Estimates for ideal, clean interfaces

Calculations on BaSe<sub>3</sub>(100) covered by TlBiS<sub>2</sub>(10-11) with estimated r2SCAN+rVV10 yield a separation work of 0.62 J/m^2.
With estimated r2SCAN+rVV10, we obtain for Fd-3m NdMg2(110) on I-42m Cu2ZnGeSe4(101) (remark: this method failed a lab check: work of separation) a separation work of 2.3 J/m^2.